* NaScS<sub>2</sub> (C2): ML-DFT-HSE06 ΔH<sub>f</sub> -1.9 eV/atom
* LaNi<sub>5</sub>Al<sub>7</sub> (Imm2): ML-DFT-r2SCAN ΔH<sub>f</sub> -0.6 eV/atom
* Ba<sub>9</sub>Sr<sub>9</sub>Sc<sub>5</sub>Fe<sub>5</sub>W<sub>2</sub>O<sub>42</sub> (Pm): ML-r2SCAN+U ΔH<sub>f</sub> -2.9 eV/atom
* Ga<sub>2</sub>Cu<sub>18</sub>W<sub>3</sub>O<sub>31</sub> (Fmm2): ML-DFT-r2SCAN ΔH<sub>f</sub> -1.1 eV/atom
* Fe3Co3B2Sb (P42/mcm): ML-MS2 ΔH<sub>f</sub> -0.1 eV/atom
* Rb2AgRuBr6 (C2/m): ML-r2SCAN+rVV10 ΔH<sub>f</sub> -1.0 eV/atom
* HfTaNb<sub>2</sub>C<sub>2</sub>N<sub>2</sub> (I4/mmm): ML-DFT-r2SCAN ΔH<sub>f</sub> -1.1 eV/atom
* Ti<sub>2</sub>MoWC<sub>2</sub>N<sub>2</sub> (Cmc2<sub>1</sub>): ML-DFT-r2SCAN ΔH<sub>f</sub> -0.9 eV/atom